Surrogate-model predictions

We ran estimated r2SCAN+rVV10 on Cu2GeTe3 (010) deposited on NiSi (111) and found that its ideal work of separation (W_sep) is 1.65 J/m2. When Au2O3 (010) deposited on BaO (100) is calculated with estimated r2SCAN+rVV10, the ideal work of separation (W_sep) is 1.82 J/m2. We ran estimated r2SCAN+rVV10 on P6/mmm ThNi2(0001) on P6/mmm YSi2(10-11) and found that its ideal work of separation (W_sep) is 3.65 J/m2. We ran estimated r2SCAN+rVV10 on MgGa2O4 (001) with a TiN (001) overlayer (remark: this method failed a lab check: a work of adhesion's change between two substrates) and found that its separation work is 2.12 J/m2. When Sn (110) deposited on LaSe (100) is calculated with estimated r2SCAN+rVV10, the ideal work of separation (W_sep) is 1.25 J/m2. When Ni3Si (100) deposited on Nb3Se4 (11-20) is calculated with estimated r2SCAN+rVV10, the ideal work of separation (W_sep) is 2.1 J/m2. When P63/mmc TaS2(0001) on Fm-3m TbAs(100) is calculated with estimated r2SCAN+rVV10, the ideal work of separation (W_sep) is 1.01 J/m2. When TaON (100) deposited on BaSe (100) is calculated with estimated r2SCAN+rVV10, the ideal work of separation (W_sep) is 0.55 J/m2. We ran estimated r2SCAN+rVV10 on NiTe2 (0001) deposited on Hf (10-10) and found that its ideal work of separation (W_sep) is 2.46 J/m2. We ran estimated r2SCAN+rVV10 on Cr2AlC (0001) deposited on WSi2 (101) and found that its ideal work of separation (W_sep) is 4.66 J/m2. When Nb2AlC (10-10) deposited on FePt (001) is calculated with estimated r2SCAN+rVV10, the ideal work of separation (W_sep) is 2.95 J/m2. We ran estimated r2SCAN+rVV10 on Fd-3m LiGa(111) on P-3m1 BaMg2P2(0001) (remark: this method failed a lab check: work of separation) and found that its ideal work of separation (W_sep) is 1.3 J/m2. We ran estimated r2SCAN+rVV10 on Fd-3m SrPd2(110) on Pbcm TlF(100) (remark: this method failed a lab check: work of separation) and found that its ideal work of separation (W_sep) is 0.97 J/m2. When Ta2Ni (101) deposited on LiPb (10-11) is calculated with estimated r2SCAN+rVV10, the ideal work of separation (W_sep) is 2.56 J/m2. We ran estimated r2SCAN+rVV10 on Cu3Sn (100) deposited on Ge4As2Te7 (0001) (remark: this method failed a lab check: work of separation) and found that its ideal work of separation (W_sep) is 0.68 J/m2. When V2AlC (10-10) deposited on Hf (0001) is calculated with estimated r2SCAN+rVV10, the ideal work of separation (W_sep) is 3.02 J/m2. We ran estimated r2SCAN+rVV10 on Ni3B (010) deposited on SiO2 (101) [I-42d] (remark: this method failed a lab check: work of separation) and found that its ideal work of separation (W_sep) is 2.28 J/m2. We ran estimated r2SCAN+rVV10 on P-4m2 InGaP2(112) [zincblende (110)] on Fm-3m Rb2PtCl6(110) and found that its ideal work of separation (W_sep) is 0.32 J/m2. We ran estimated r2SCAN+rVV10 on Pd (111) deposited on trigonal GeO2 (10-10) (remark: this method failed a lab check: work of separation) and found that its ideal work of separation (W_sep) is 2.5 J/m2. When NiGe (101) deposited on SrCaGe (001) is calculated with estimated r2SCAN+rVV10 (remark: this method failed a lab check: work of separation), the ideal work of separation (W_sep) is 1.76 J/m2. When Rh2P (100) deposited on CdO (100) is calculated with estimated r2SCAN+rVV10 (remark: this method failed a lab check: work of separation), the ideal work of separation (W_sep) is 1.88 J/m2. We ran estimated r2SCAN+rVV10 on Mo-ended Mo3Si (110) with an Os (0001) overlayer (remark: this method has passed no lab check, and failed one on pairs that react) and found that its separation work is 5.29 J/m2. When Ni2Ge (101) deposited on hexagonal BN (0001) is calculated with estimated r2SCAN+rVV10 (remark: this method failed a lab check: work of separation), the ideal work of separation (W_sep) is 0.36 J/m2. We ran estimated r2SCAN+rVV10 on Fm-3m LaTe(100) on Pm-3m Ti3InN(100) and found that its ideal work of separation (W_sep) is 1.33 J/m2. When Sb2Te (0001) deposited on V2GaC (10-10) is calculated with estimated r2SCAN+rVV10, the ideal work of separation (W_sep) is 0.78 J/m2. When BaNbO3 (100) deposited on Cu (110) is calculated with estimated r2SCAN+rVV10, the ideal work of separation (W_sep) is 1.62 J/m2. We ran estimated r2SCAN+rVV10 on ZrMo2 (100) deposited on FeNi3 (100) and found that its ideal work of separation (W_sep) is 4.67 J/m2. We ran estimated r2SCAN+rVV10 on NiSi2 (110) deposited on Bi2GeO5 (100) (remark: this method failed a lab check: work of separation) and found that its ideal work of separation (W_sep) is 1.37 J/m2. We ran estimated r2SCAN+rVV10 on bcc W (110) deposited on Ag2F (01-11) and found that its ideal work of separation (W_sep) is 2.38 J/m2. When Ta3Al2C (110) deposited on Co2MnSi (110) is calculated with estimated r2SCAN+rVV10, the ideal work of separation (W_sep) is 3.88 J/m2. We ran estimated r2SCAN+rVV10 on MnIr (110) deposited on YH2 (111) and found that its ideal work of separation (W_sep) is 2.68 J/m2. When LaNi2 (110) deposited on Ge4As2Te7 (0001) is calculated with estimated r2SCAN+rVV10 (remark: this method failed a lab check: work of separation), the ideal work of separation (W_sep) is 1.91 J/m2.